This document contains no calculations or measurements, only machine-learned estimates of what each named method would give. Some random noise has been added.

The ML-estimated HSE06 neutral binding energy (referenced to the two isolated neutral defects, positive if pairing is favoured) for a pair of adjacent defects in Al2O3 (R-3c) comprising Cd at a site normally held by Al and a vacancy on the Al sublattice is about -0.8 eV.
For reference, the ML-estimated HSE06 neutral-pair binding energy for the 1NN complex of the Sn-on-Ge substitution with the O monovacancy in rutile GeO2 is -0.5 eV.
Property: pair binding energy; system: Li at a site normally held by W next to Sc at a site normally held by W in bulk 2H-WS2 (remark: all defects neutral); ML-estimated HSE06 value: 1.01 eV.
As for a pair of adjacent defects in monolayer WS2 comprising the Hf-on-W substitution and a single Si atom replacing S, the association energy (energy released on pairing, with all species neutral) with ML-estimated HSE06 comes out at 0.8 eV.
The ML-estimated HSE06 functional places the pair stabilization energy (energy saved by combining two neutral defects into a neutral complex) for one Sb atom in place of a host As atom and interstitial Na on neighbouring sites in zinc-blende GaAs at 0.8 eV.
We consider the Hf interstitial as a nearest neighbour of one Hf atom in an interstitial position in SnO (P4/nmm) (remark: all defects neutral), for which the ML-estimated HSE06 defect-defect binding energy is about 0.27 eV.
With the ML-estimated HSE06 functional, the neutral-pair binding energy (positive when the pair is more stable than its separate neutral parts) for the 1NN complex of interstitial Ag with a single S atom replacing O in wurtzite ZnO works out to 0.25 eV.
[ML-estimated HSE06] The defect-pair binding energy (all species neutral, positive for attraction) for the nearest-neighbour configuration of substitutional Mn on the Ga site and B at a site normally held by Ga in wurtzite GaN is 1.0 eV.
Next is Sb substituting for O as a nearest neighbour of one Sb atom in place of a host O atom in α-Al2O3, where ML-estimated HSE06 puts the binding energy (neutral pair relative to its separate neutral parts, positive if bound) at 2.0 eV.
In ML-estimated HSE06, the neutral binding energy (referenced to the two isolated neutral defects, positive if pairing is favoured) associated with a pair of adjacent defects in monolayer MoTe2 comprising a single Se atom replacing Mo and the Na adatom is 0.6 eV.
Result for a defect pair in monolayer MoSe2 with Ni at a site normally held by Mo next to the Au adatom, ML-estimated HSE06 level, neutral-pair binding energy: 1.3 eV.
The ML-estimated HSE06 value of the binding energy (energy released when two neutral defects form a neutral pair) for the nearest-neighbour pair of the Ti_Sc substitutional defect and an interstitial Cl atom in bixbyite Sc2O3 is 5.08 eV.
ML-estimated HSE06 | the 1NN complex of Nb occupying one W site with an extra Ti atom between lattice sites in bulk 2H-WS2 | pair stabilization energy (energy saved by combining two neutral defects into a neutral complex) | 1.7 eV
System: Bi at a site normally held by Zn as a nearest neighbour of a single Zn interstitial in ZnO; functional: ML-estimated HSE06; complex binding energy (sum of the two neutral formation energies minus that of the neutral pair): about -0.11 eV.
